Within ML-r²SCAN+rVV10, a-(La2O3)0.29(SiO2)0.568(TiO2)0.142 (remark: a learned potential made the glass) is found to have an E-modulus of 78 GPa. Within ML-r²SCAN+rVV10, a-Ge60Te21Se19 (at.%) (remark: a learned potential made the glass) is found to have an E-modulus of 39.3 GPa. Within ML-r2SCAN meta-GGA, Fe75Al5B20 metallic glass (at.%) (remark: a learned potential made the glass; the modulus is about 15% above a fully relaxed glass's) is found to have an E-modulus of 172 GPa. Within ML-r²SCAN+rVV10, a-Si55Se14S31 (at.%) (remark: a learned potential made the glass) is found to have an E-modulus of 37.7 GPa.